Machine-learning estimates (not first-principles results)

When W_S in tungsten disulphide (WS2) [R3m, no. 160] is calculated with ML-hybrid DFT (HSE06) (remark: further charges may be stable), the (+/0) defect level above the top of the valence band is 0.6 eV.
We ran ML-r2SCAN with HSE06 band edges on C_O in Ca3SiO [Imma, no. 74] (remark: further charges may be stable) and found that its (+/0) defect level above the top of the valence band is 0.0 eV.
We ran ML-r2SCAN+rVV10 with HSE06 band edges on Y_Mg in CdMgTe2 [P-4m2, no. 115] (remark: further charges may be stable) and found that its (+/0) defect level above the top of the valence band is 2.2 eV.
We ran ML-hybrid DFT (HSE06) on W_Sb in Pa3Rh3Sb4 [I-43d, no. 220] (remark: further charges may be stable) and found that its (+/0) defect level above the top of the valence band is 0.4 eV.
When Co_Sr in Sr4Zr3O10 [I4/mmm, no. 139] is calculated with ML-DD-RSH-CAM (remark: further charges may be stable), the (+/0) defect level above the top of the valence band is 2.6 eV.
When Sb on O's site in WO2Cl2 [Pmc21] is calculated with ML-hybrid DFT (HSE06) (remark: further charges may be stable), the (+/0) defect level above the top of the valence band is 2.4 eV.
We ran ML-r2SCAN with HSE06 band edges on Si_B in Ba6SrZr(BO3)6 [R-3, no. 148] (remark: further charges may be stable) and found that its (+/0) defect level above the top of the valence band is 4.3 eV.
When Nb_Hf in perovskite calcium hafnium sulfide is calculated with ML-DD-RSH-CAM (remark: further charges may be stable), the (+/0) defect level above the top of the valence band is 1.3 eV.
We ran ML-r2SCAN with HSE06 band edges on O vacancy in CaAlIO6 [P-31c] (remark: further charges may be stable) and found that its (+/0) defect level above the top of the valence band is 2.0 eV.
When Tb_Ba in barium calcium tungstate (Ba2CaWO6) [I4/m, no. 87] is calculated with ML-r2SCAN with HSE06 band edges (remark: further charges may be stable; 4f levels left out), the (+/0) defect level above the top of the valence band is 3.8 eV.
We ran ML-r2SCAN with HSE06 band edges on Mg_Ag in Ag2MgCO4 [I-4, no. 82] (remark: further charges may be stable) and found that its (+/0) defect level above the top of the valence band is 2.3 eV.
When Ti_La in La3CuSiSe7 [P63, no. 173] is calculated with ML-r2SCAN with HSE06 band edges (remark: further charges may be stable), the (+/0) defect level above the top of the valence band is 0.9 eV.